crystal, space group, case, method, remark, result
GaAs0.6875P0.3125/GaAs0.4375P0.5625 on AlAs0.6875P0.3125(001), -, -, ML-HSE06+SOC, this method failed a lab check, electron barrier from the first layer into the second 0.08 eV
RuB2/diamond(111) contact, -, -, ML-DFT-r2SCAN, -, interface energy 3.56 J/m²
Li4CON2, "I-42m, No. 121", "(110) facet, from the bulk band edges", ML-DFT-HSE06, -, ionization energy 5.19 eV
melt-quenched amorphous Si17.2Mg12.5Al9.4O60.9, -, -, an ML model of a learned potential, -, density 2.58 g/cm³
Mo(100)/1L-MoTe2 junction, -, -, ML-r2SCAN+rVV10, -, unrelaxed work of separation 2.05 J/m²
"GaAs0.9375P0.0625–InP heterointerface, (001) orientation, at the in-plane lattice constant of InP", -, -, ML-HSE06+SOC, this method failed a lab check, electron barrier from the first layer into the second 0.07 eV
"Hg0.5Cd0.5Te–Cd0.625Mg0.375Te heterointerface, (001) orientation, at the in-plane lattice constant of CdTe", -, -, ML-HSE06+SOC, this method failed a lab check, electron barrier from the first layer into the second 0.95 eV
strontium lanthanum cobalt oxide (SrLaCoO4), "I4mm, No. 107", -, ML-r2SCAN+U, -, bulk modulus 163 GPa
CdCu2SiB3P5, "P1, No. 1", (1-22) facet, ML-DFT-r2SCAN, -, ionization energy 4.98 eV
Nb(100) on a TiP(100) [Fm-3m] substrate, -, -, ML-r2SCAN+rVV10, this method failed a lab check, work of separation 3.33 J/m²
CsTiS4, C2/c, -, ML-r2SCAN+rVV10, -, mean electron mass 2.00 m_e
SrCaO2, Pnma, -, ML-DFT-r2SCAN, -, electronic permittivity 3.52
La3TiAl2Pt10 intermetallic, "P3, No. 143", "paired Al-on-La and La-on-Al antisites, charge: 0", ML-DFT-r2SCAN, -, energy to exchange two nearby atoms 2.25 eV
melt-quenched amorphous Si31Zr2.3O66.7, -, -, ML-r2SCAN with HSE06's shift, a learned potential made the glass; this method failed a lab check, predicted Tauc gap 6.38 eV
melt-quenched amorphous Ti22.7B12.8O64.5, -, -, ML-r2SCAN+rVV10, a learned potential made the glass, formation energy -3.01 eV/atom
Y2GeSe, "R-3m, No. 166", -, ML-DFT-HSE06, -, predicted band gap 0.00 eV
Li4Zn5Ga2SiAs8, "P-42m, No. 111", -, ML-r2SCAN+rVV10, -, predicted band gap 0.44 eV
La2Ni3 on 3C-SiC(001), -, -, ML-r2SCAN with HSE06 band edges, this method failed a lab check, electron barrier 0.53 eV
Al2Si2O7, Pnma, (110) surface, ML-DFT-r2SCAN, -, surface energy 1.06 J/m2
Ag2VO2(AsO4), "P-1, No. 2", Si_V defect, ML-r2SCAN with HSE06 band edges, further charges may be stable, transition level above valence band (0/-1) 1.29 eV
MgTi3Cu5Pt3 intermetallic, "P3, No. 143", -, ML-DFT-r2SCAN, -, plasma frequency 2.38 eV
Ba2PbSb2O8, R-3m, "(01-18) surface, from the bulk band edges", ML-DFT-HSE06, -, ionization energy 6.84 eV
SrTiO3/NaNbO3 on PbZr0.5Hf0.5O3(001), -, -, an ML model of a dielectric-dependent hybrid+SOC, this method failed a lab check, electron barrier from the first layer into the second -0.43 eV
"LaLuO3–Sr0.5Pb0.5ZrO3 heterointerface, (001) orientation, at the in-plane lattice constant of Ba0.5Sr0.5ZrO3", -, -, an ML model of a dielectric-dependent hybrid+SOC, this method failed a lab check, electron barrier from the first layer into the second -1.87 eV
"β-Al0.25In0.5Ga1.25O3–β-Al1.25In0.5Ga0.25O3 heterointerface, (010) orientation, at the in-plane lattice constant of β-Al0.25Ga1.75O3", -, -, an ML model of a dielectric-dependent hybrid+SOC, this method failed a lab check, hole barrier from the first layer into the second 0.29 eV
"Na2S(110)/Ge(110) heterojunction, lattice match 2", -, -, ML-r2SCAN+rVV10 with HSE06 band edges, -, valence offset (film less substrate) -3.05 eV
In8Te4As5P7, P3m1, -, ML-DFT-r2SCAN, -, energy of formation -0.23 eV/atom
Ba14Ta8Al7IrO46, "R-3m, No. 166", -, ML-DFT-r2SCAN, -, predicted band gap 2.42 eV
Ir5In3 intermetallic, "P-4m2, No. 115", -, ML-DFT-r2SCAN, -, plasma frequency 3.16 eV
indium tin vanadium chloride (InSnVCl6), "P312, No. 149", -, ML-r2SCAN+U+rVV10, -, mean electron mass 4.1 m_e
LiSc2HfO2N2, "Pmmm, No. 47", -, ML-DFT-r2SCAN, -, shear modulus 152 GPa
barium gold antimonide (BaAu2Sb2), "P21/m, No. 11", (10-1) facet, ML-r2SCAN+rVV10, -, work function 3.86 eV